Approximate values from a learned model for possibly hypothetical materials (not first-principles results).

Calculations on amorphous Y-Si-Ge-O-N (cation ratio Y:Si:Ge = 67:22:11, N/(N+O) = 0.22) with ML-r²SCAN (remark: a learned potential made the glass) yield a static dielectric constant of 16.
Calculations on Sc3Pd8Au [F-43m] with ML-r²SCAN yield a formation energy of -0.7 eV/atom.
With ML-HSE, we obtain for Ta2Pd2GaTe [P-4n2] an estimated band gap of 0.0 eV.
With ML-r²SCAN, we obtain for Mn at infinite dilution in niobium (Nb) [Im-3m] a heat of solution from its element of 0.2 eV.
Calculations on the Si/Si heterojunction, strained to Si (110) with ML-HSE06 with spin–orbit coupling (remark: this method failed a lab check) yield an electron barrier from the first layer into the second of 0.0 eV.
Calculations on Ca3Au3Ga [Pm-3n] with ML-r²SCAN yield a shear modulus of 20 GPa.
Calculations on Na on Ca's site in Ca2Ti3O8 [C2/m] (in the growth that favours it most) with ML-r²SCAN with HSE06 band edges (remark: further charges may be stable) yield a formation energy with Fermi level in mid gap of 0.5 eV.
Calculations on amorphous Fe–B–P (66 at.% Fe, 28 at.% B and 6 at.% P) with ML-r²SCAN (remark: a learned potential made the glass; the modulus is about 15% above a fully relaxed glass's) yield a Young's modulus of 196 GPa.
Calculations on ZrGa7Sb8 [F-43m] with ML-r²SCAN+rVV10 yield a bulk modulus of 53 GPa.
With ML-r²SCAN, we obtain for amorphous Al49Cu34Si10Hf7 oxide (remark: a learned potential made the glass) a static dielectric constant of 10.
Calculations on Ag4WO5 [P4212] with ML-r²SCAN yield a bulk modulus of 76 GPa.
Calculations on the WB–3C-SiC(001) interface with ML-r²SCAN yield an interface energy of 2.1 J/m².
Calculations on amorphous Si–Te–S (31 at.% Si, 42 at.% Te and 27 at.% S) with ML-r²SCAN+D3 (remark: a learned potential made the glass) yield an estimated gap without tail states of 1.7 eV.
Calculations on CaMgSe2 [R3m] with ML-HSE yield an electronic permittivity of 5.1.
With ML-HSE06 with spin–orbit coupling, we obtain for the In0.25Ga0.75As0.6875Sb0.3125/In0.3125Al0.1875Ga0.5As heterojunction, strained to InP (001) (remark: this method failed a lab check) an electron barrier from the first layer into the second of 0.1 eV.
Calculations on amorphous Zr–Hf–P (89 at.% Zr, 5 at.% Hf and 6 at.% P) with ML-r²SCAN (remark: a learned potential made the glass) yield a density of 6.8 g/cm³.
With ML-r²SCAN+U, we obtain for Ti2V2O7 [P-1] an electron effective mass of 8 m_e.
With ML-HSE, we obtain for interstitial Li (Li_i) in gallium oxide (Ga2O3) [R-3c] (remark: further charges may be stable) a transition level above valence band (+1/0) of 4.6 eV.
Calculations on an AuSn4(010) (Ccce)/V2O5(001) (P21/m) Schottky contact with ML-r²SCAN+rVV10 with HSE06 band edges (remark: this method failed a lab check) yield an electron barrier of 0.3 eV.
Calculations on a LaOF(100) (P4/nmm)/SrTiO3(110) (Pm-3m) stack with ML-r²SCAN+rVV10 with HSE06 band edges yield a valence offset (film less substrate) of 0.1 eV.
With ML-r²SCAN+rVV10 with HSE06 band edges, we obtain for Sb at the Sn position (Sb_Sn) in MgSnAsP [I212121] (remark: further charges may be stable) a transition level above valence band (0/-1) of 1.6 eV.
With ML-GGA-PBEsol, we obtain for a neutral Pt vacancy in CaPt [P63/mmc] (Pt-rich) a formation energy of 1.9 eV.
With ML-r²SCAN+rVV10, we obtain for the ThTeSe4 bilayer (remark: this method failed a lab check) a work of separation of 0.27 J/m².
With ML-r²SCAN, we obtain for amorphous HfTaLaOx (Hf:Ta:La = 90:6:4) (remark: a learned potential made the glass) a static dielectric constant of 20.
Calculations on amorphous TeMgOx (Te:Mg = 89:11) with an ML model of a learned potential yield a density of 4.6 g/cm³.
Calculations on Au(001) on LiGaO2(010) (β-NaFeO2 structure) with ML-r²SCAN+rVV10 with HSE06 band edges yield an electron barrier of 2.2 eV.
With ML-r²SCAN, we obtain for the (110) surface of potassium dodecahydro-closo-dodecaborate (K2B12H12) [Fm-3] (from the bulk band edges) an ionization potential of 7.6 eV.
Calculations on Sr6MnCu3Se9O28 [P-1] with ML-r²SCAN+U yield a shear modulus of 23 GPa.
With ML-r²SCAN, we obtain for CdSnF6 [P-1] a bulk modulus of 18 GPa.
With ML-r²SCAN, we obtain for a pair of Ce_In and In_Ce antisite defects in Ce2InN [Cmcm] (charge: 0) an energy to exchange two nearby atoms of 2.7 eV.
Calculations on MoCo7 [P-6m2] with ML-GGA-PBEsol yield a resistivity at 300 K of 27 μΩ cm.
Calculations on ThNi2Mn2C [I4/mmm] with ML-PBEsol with spin–orbit coupling yield a resistivity at 300 K of 79 μΩ cm.